Estimates for ideal, clean interfaces

a CuS(0001) [P63/mmc]/Zr5Si3(10-10) [P63/mcm] stack was studied in surrogate r²SCAN+rVV10, where its work of separation equals 4.2 J/m².
Within surrogate r²SCAN+rVV10, Y(0001) on TiSi2(111) (C54 structure) (remark: this method has passed no lab check, and failed one on pairs that react) is found to have a work of separation of 2.9 J/m².